| crystal | symmetry | system | functional | remark | result |
|---|---|---|---|---|---|
| TiHf5Ba6O18 | Cmmm, No. 65 | - | ML-DFT (r2SCAN) | - | electronic part of the relative permittivity at the r²SCAN level 4.60 |
| Na3GaO3 | P21/c | Fe on Ga's site | an ML model of the study of a defect (r²SCAN, against HSE06's band edges) | further charges may be stable | defect formation energy (DFE) with EF at the center of the band gap, under defect-favoring growth conditions -0.13 eV |
| FeGe2 | Pmmm | - | ML-DFT-PBEsol | - | resistivity ρ at 300 K 53 μΩ-cm |
| MgTc2Ti3 | P4/mmm, No. 123 | - | ML-r²SCAN+rVV10 | - | bulk modulus B0 135 GPa |